trigonal CaI₂(0001) grown on trigonal HfS₂(0001) was studied in ML-r2SCAN+rVV10 (remark: this method failed a lab check), where its ideal work of separation equals 0.20 J/m².
Within ML-r2SCAN+rVV10, hexagonal WS₂(0001) grown on polar orthorhombic ZrO₂(100) (remark: this method failed a lab check) is found to have an ideal work of separation of 0.38 J/m².
orthorhombic Mo₂C(101) grown on tetragonal BaHfN₂(001) was studied in ML-r2SCAN+rVV10 (remark: this method failed a lab check), where its ideal work of separation equals 1.95 J/m².
Within ML-r2SCAN+rVV10, Fm-3m Al(111) on Fd-3m YPt2(100) (remark: this method failed a lab check) is found to have an ideal work of separation of 3.26 J/m².
tetragonal Pd₄Se(100) grown on tetragonal ZrH₂(101) was studied in ML-r2SCAN+rVV10 (remark: this method failed a lab check), where its ideal work of separation equals 3.38 J/m².
hexagonal Sr(0001) grown on antifluorite K₂Te(110) was studied in ML-r2SCAN+rVV10 (remark: this method failed a lab check), where its ideal work of separation equals 0.43 J/m².
tetragonal TiAl₃(001) grown on cubic LaH₂(110) was studied in ML-r2SCAN+rVV10 (remark: this method failed a lab check), where its ideal work of separation equals 1.75 J/m².
bct In(110) grown on rhombohedral Al₂O₃(011̄2), fit 2 was studied in ML-r2SCAN+rVV10 (remark: this method failed a lab check), where its ideal work of separation equals 0.58 J/m².
Within ML-r2SCAN+rVV10, D03 Fe₃Si(111) grown on hexagonal WSe₂(0001) (remark: this method failed a lab check) is found to have an ideal work of separation of 1.14 J/m².
rhombohedral YOF(0001) grown on cubic BP(111)A, fit 2 was studied in ML-r2SCAN+rVV10 (remark: this method failed a lab check), where its ideal work of separation equals 0.36 J/m².
B2 LiTl(100) grown on cubic SiGe(110) was studied in ML-r2SCAN+rVV10 (remark: this method failed a lab check), where its ideal work of separation equals 1.65 J/m².
Within ML-r2SCAN+rVV10, tetragonal Ti₄O₅(101) grown on cubic TiN(100), fit 2 (remark: this method failed a lab check) is found to have an ideal work of separation of 3.00 J/m².
Fm-3m Ir(100) on Fd-3m La2Zr2O7(110) was studied in ML-r2SCAN+rVV10 (remark: this method failed a lab check), where its ideal work of separation equals 1.16 J/m².
Within ML-r2SCAN+rVV10, monoclinic LaNbO₄(110) grown on orthorhombic Ca₂SnO₄(010) (remark: this method failed a lab check) is found to have an ideal work of separation of 1.65 J/m².
Within ML-r2SCAN+rVV10, hexagonal Cd(101̄0) grown on α-GaF₃(011̄2) (remark: this method failed a lab check) is found to have an ideal work of separation of 0.39 J/m².
hexagonal Ru(101̄1) grown on hexagonal Zr₅Al₃C(0001) was studied in ML-r2SCAN+rVV10 (remark: this method failed a lab check), where its ideal work of separation equals 4.91 J/m².
Within ML-r2SCAN+rVV10, cubic CsF(100) grown on polar orthorhombic ZrO₂(110) (remark: this method failed a lab check) is found to have an ideal work of separation of 1.03 J/m².
Within ML-r2SCAN+rVV10, hexagonal Ho(101̄1) grown on hexagonal MoP(101̄1) (remark: this method failed a lab check) is found to have an ideal work of separation of 3.66 J/m².
Within ML-r2SCAN+rVV10, F-43m AlSb(110) on I23 Bi12GeO20(110) (remark: this method failed a lab check) is found to have an ideal work of separation of 0.96 J/m².
face-centered cubic Au(100) grown on α-CaF₂(111) was studied in ML-r2SCAN+rVV10 (remark: this method failed a lab check), where its ideal work of separation equals 0.45 J/m².
Fm-3m HfO2(111) on Fm-3m CaTe(100) was studied in ML-r2SCAN+rVV10 (remark: this method failed a lab check), where its ideal work of separation equals 0.55 J/m².
F-43m GaP(110) on Pm-3m BaNbO3(111) was studied in ML-r2SCAN+rVV10 (remark: this method failed a lab check), where its ideal work of separation equals 2.27 J/m².
orthorhombic MoP₂(021) grown on trigonal Er₂O₂Se(0001) was studied in ML-r2SCAN+rVV10 (remark: this method failed a lab check), where its ideal work of separation equals 0.89 J/m².
Within ML-r2SCAN+rVV10, tetragonal CoSn₂(101) grown on D8m W₅Si₃(110) (remark: this method failed a lab check) is found to have an ideal work of separation of 2.81 J/m².
body-centered cubic Na(110) grown on tetragonal TiH₂(101) was studied in ML-r2SCAN+rVV10 (remark: this method failed a lab check), where its ideal work of separation equals 0.85 J/m².
P63/mmc Mg(0001) on I4/mmm ZrAl3(001), fit 2 was studied in ML-r2SCAN+rVV10 (remark: this method failed a lab check), where its ideal work of separation equals 1.91 J/m².
rhombohedral SrNiF₆(101̄0) grown on tetragonal Ti₅Te₄(110), fit 2 was studied in ML-r2SCAN+rVV10 (remark: this method failed a lab check), where its ideal work of separation equals 2.78 J/m².
NaCl-type LiI(100) grown on tetragonal TaO₂(100) was studied in ML-r2SCAN+rVV10 (remark: this method failed a lab check), where its ideal work of separation equals 0.52 J/m².
trigonal TiSe₂(0001) grown on cubic RuGe(100) was studied in ML-r2SCAN+rVV10 (remark: this method failed a lab check), where its ideal work of separation equals 1.09 J/m².
3C-Ag(110) grown on tetragonal Sr₃SiO₅(110) was studied in ML-r2SCAN+rVV10 (remark: this method failed a lab check), where its ideal work of separation equals 0.86 J/m².
Within ML-r2SCAN+rVV10, orthorhombic LaScO₃(100) grown on trigonal CaMg₂As₂(101̄1) (remark: this method failed a lab check) is found to have an ideal work of separation of 0.95 J/m².
Within ML-r2SCAN+rVV10, Im-3m Na(110) on Cm ScAl3N4(010) [wurtzite (11-20)] (remark: this method failed a lab check) is found to have an ideal work of separation of 0.69 J/m².